# ML estimates (not first-principles results)

[ML-HSE] RuIn26Ge26Se (F-43m): estimated band gap = 0.00 eV